Machine-learning estimates, not calculations

We ran estimated r2SCAN+rVV10 on the MoB2(10-14)/TiB(101) interface and found that its work of separation is 5.69 J/m².
When the ScSb(100)/Ba5Sb4(100) interface is calculated with estimated r2SCAN+rVV10 (remark: this method failed a lab check: work of separation), the work of separation is 0.79 J/m².